Machine-learning estimates, not calculations

With estimated r2SCAN+rVV10, we obtain for fluorite CaF$_2$ (111) grown on trigonal MgBe$_2$N$_2$ (0001) an interface separation energy of 0.52 J m-2.
Calculations on fcc Rh (111) grown on cubic LuRh$_2$ (110) with estimated r2SCAN+rVV10 yield an interface separation energy of 4.21 J m-2.
Calculations on Mg (0001) on top of MnP-structured PdSi (111) with estimated r2SCAN+rVV10 (remark: this method has passed no lab check, and failed one on pairs that react) yield a work of interfacial separation per unit area of 2.12 J m-2.
Calculations on A15 Nb$_3$Te (100) grown on cubic RhSi (100) with estimated r2SCAN+rVV10 yield an interface separation energy of 3.4 J m-2.
With estimated r2SCAN+rVV10, we obtain for P63/mmc Zr(0001) on I4/mcm Co2B(211) an interface separation energy of 4.78 J m-2.
Calculations on tetragonal SnO$_2$ (100) grown on tetragonal ScVO$_4$ (101) with estimated r2SCAN+rVV10 yield an interface separation energy of 0.78 J m-2.
With estimated r2SCAN+rVV10, we obtain for layered LiNbO$_2$ (0001) grown on tetragonal BaCu$_2$O$_2$ (001) an interface separation energy of 1.49 J m-2.
Calculations on cubic Fe$_4$N (100) grown on hexagonal VB$_2$ (10$\bar{1}$2) with estimated r2SCAN+rVV10 yield an interface separation energy of 5.54 J m-2.
With estimated r2SCAN+rVV10, we obtain for P63/mmc Co(0001) on Pnma PtGe(101) an interface separation energy of 3.29 J m-2.
With estimated r2SCAN+rVV10, we obtain for cubic YZn (100) grown on tetragonal PdHg (101) an interface separation energy of 2.83 J m-2.
With estimated r2SCAN+rVV10, we obtain for Fm-3m Rh(110) on Pm-3n Nb3Ge(110) an interface separation energy of 5.8 J m-2.
With estimated r2SCAN+rVV10, we obtain for CsCl-type PrHg (110) grown on cementite-type Cr$_3$C (001) an interface separation energy of 3.11 J m-2.
With estimated r2SCAN+rVV10, we obtain for triclinic HfZrO$_4$ (001) [baddeleyite (001)] grown on cubic ZrO$_2$ (110) an interface separation energy of 2.21 J m-2.
With estimated r2SCAN+rVV10, we obtain for L12 NbIr$_3$ (100) grown on orthorhombic SrNbO$_3$ (100) an interface separation energy of 3.38 J m-2.
Calculations on Pm-3m LaPd3(111) on Fm-3m SrS(100) with estimated r2SCAN+rVV10 (remark: this method failed a lab check: work of separation) yield an interface separation energy of 0.94 J m-2.
Calculations on cubic YPt$_3$ (110) grown on tetragonal ZrAl$_3$ (001) with estimated r2SCAN+rVV10 yield an interface separation energy of 4.85 J m-2.
With estimated r2SCAN+rVV10, we obtain for cubic PbSe (111) grown on cubic BeSe (111)A an interface separation energy of 0.44 J m-2.
With estimated r2SCAN+rVV10, we obtain for P-3m1 TiTe2(0001) on P63/mcm Ti5Si3(0001) an interface separation energy of 1.69 J m-2.
Calculations on Fm-3m TiC(100) on R-3m B6P(10-11) with estimated r2SCAN+rVV10 (remark: this method failed a lab check: work of separation) yield an interface separation energy of 2.37 J m-2.
Calculations on β′-NbRu (101) grown on cubic ScAuSn (100) with estimated r2SCAN+rVV10 (remark: this method failed a lab check: work of separation) yield an interface separation energy of 2.89 J m-2.
Calculations on tetragonal WSi$_2$ (001) grown on β′-TaRu (111) with estimated r2SCAN+rVV10 yield an interface separation energy of 4.83 J m-2.
With estimated r2SCAN+rVV10, we obtain for tetragonal CuAu (001) grown on orthorhombic BaZnOS (001) (remark: this method failed a lab check: work of separation) an interface separation energy of 1.13 J m-2.
With estimated r2SCAN+rVV10, we obtain for AgMg (110) on top of wurtzite-structured AlN (10$\bar{1}$0) (remark: this method failed its lab check) a work of interfacial separation per unit area of 1.76 J m-2.
With estimated r2SCAN+rVV10, we obtain for Pnma TiSi(210) on Fm-3m Pt(111) an interface separation energy of 4.3 J m-2.